Estimates, from a fitted model

Columns: ML-estimated average atomic volume [Å³]; ML-estimated Debye temperature θ_D [kelvin]; ML-estimated linear coefficient of thermal expansion [10⁻⁶/K]; ML-estimated thermal conductivity [W/(cm K)]; ML-estimated formation enthalpy [eV/atom]
B6FNa3S10 (space group No. 19): 19.41 300 20.3 0.022 -0.91
LaMo6O8: 12.45 440 10.3 0.031 -1.98
Cs3In3O16Ta4: 16.01 320 8.6 0.018 -2.62
B6Cl6Cu (space group No. 205): 18.26 260 25.3 0.016 -0.63
Mn4Co2N: 11.41 440 13.1 0.09 -0.22
BaErLiS3: 23.4 290 15.2 0.017 -2.22
Pt7SiS5I: 19.19 210 10.4 0.034 -0.41
Pr2S2Zn: 23.4 290 12.9 0.10 -1.82
Cd3Cl3Sb2Tl: 28.3 150 21.5 0.0076 -0.70
ZrAs2H2CF8: 14.47 190 26.9 0.011 -2.09
GeI2Mg3: 28.7 240 20.2 0.015 -0.85
CaCuGe2Te6: 29.4 170 14.7 0.0069 -0.45
Ba7FNbO17Ti4: 15.75 370 11.5 0.013 -3.35
Cs3F19Zr4 (space group No. 2): 16.92 210 22.9 0.012 -3.82
BiPdSe6W: 24.2 160 13.8 0.017 -0.34
B5BaCaClH2O10: 11.05 470 14.9 0.020 -2.64
CsGdAs2H2O8: 14.96 280 17.1 0.017 -2.02
Zr6TiTe3O11: 16.43 340 9.0 0.028 -3.07
Ge2Hg6O7: 17.14 190 17.7 0.014 -1.00
CsH2MnO9S2: 13.97 270 20.1 0.015 -1.69
AsCsO8P2: 14.78 350 14.8 0.026 -2.19
C7H5Br5OMn: 17.40 170 25.0 0.018 -0.30
AsH3O11Se2Zn3: 11.82 330 16.9 0.012 -1.34
O10Sb5V: 15.33 280 13.8 0.017 -1.65
rhodium pernitride: 8.89 690 4.9 0.77 0.20
Ba17Lu16O57Pt4Zn8: 14.40 340 11.5 0.014 -2.96
H5O13P2: 11.33 310 33.1 0.025 -0.97
EuF5Ga: 14.22 310 15.1 0.020 -3.50
AlBH3C5OCl8: 19.46 190 28.6 0.015 -0.72
BaHg(BrO3)4: 16.65 200 33.2 0.008 -0.46
B2C5Nd5: 16.31 340 8.6 0.12 -0.50
H4NNaNd2O8Se2: 12.50 320 19.9 0.010 -1.75